Surrogate-model predictions

estimated r2SCAN+rVV10 run on P4/mbm Nb3B2(100) on P-4m2 InGaSb2(001) [zincblende (100)] (remark: this method failed a lab check: work of separation) finished: work of separation W_sep = 2.7 J/m²
estimated r2SCAN+rVV10 run on film of cubic BaSnO3(110) on δ-ZnCl2(010) finished: work of separation W_sep = 1.25 J/m²
estimated r2SCAN+rVV10 run on film of tetragonal TaAs(101) on cubic LaPd3(111) finished: work of separation W_sep = 2.32 J/m²
estimated r2SCAN+rVV10 run on R-3m Ti5Al2C3(0001) on C2/m Ni3Sn4(20-1) finished: work of separation W_sep = 3.57 J/m²
estimated r2SCAN+rVV10 run on Ir(001) on Si-ended W5Si3(110) (W5Si3 structure) (remark: this method has passed no lab check, and failed one on pairs that react) finished: work of separation W_sep = 4.72 J/m²
estimated r2SCAN+rVV10 run on film of delafossite PtCoO2(01-12) on tetragonal BaTiO3(110) (remark: this method failed a lab check: work of separation) finished: work of separation W_sep = 0.97 J/m²
estimated r2SCAN+rVV10 run on film of rutile IrO2(110) on anti-ThCr2Si2-type La2BiO2(101) finished: work of separation W_sep = 2.47 J/m²
estimated r2SCAN+rVV10 run on film of cubic Ca(100) on NaCl-type HoS(100) finished: work of separation W_sep = 1.29 J/m²
estimated r2SCAN+rVV10 run on Fm-3m Pb(110) on Pm-3m Ni3Si(100) finished: work of separation W_sep = 2.86 J/m²
estimated r2SCAN+rVV10 run on film of cubic ScPt(111) on trigonal GaPO4(0001) (remark: this method failed a lab check: work of separation) finished: work of separation W_sep = 3.12 J/m²
estimated r2SCAN+rVV10 run on film of orthorhombic ScGe2(021) on cubic GaP(110) (remark: this method failed a lab check: work of separation) finished: work of separation W_sep = 1.3 J/m²
estimated r2SCAN+rVV10 run on film of trigonal SiTe2(01-11) on MoSi2-type TaNi2(001) finished: work of separation W_sep = 3.1 J/m²
estimated r2SCAN+rVV10 run on film of cubic Fe(111) on trigonal Hf2N2S(01-11) (remark: this method failed a lab check: work of separation) finished: work of separation W_sep = 1.8 J/m²
estimated r2SCAN+rVV10 run on Pm-3m LuMg(110) on R-3m HgIn(01-12) finished: work of separation W_sep = 2.07 J/m²
estimated r2SCAN+rVV10 run on Pm-3m ErMg(100) on F-43m NiMnSb(100) finished: work of separation W_sep = 3.2 J/m²
estimated r2SCAN+rVV10 run on Be(0001) on MgB-ended MgB2(10−14) (aluminium diboride structure) (remark: this method has passed no lab check, and failed one on pairs that react) finished: work of separation W_sep = 2.41 J/m²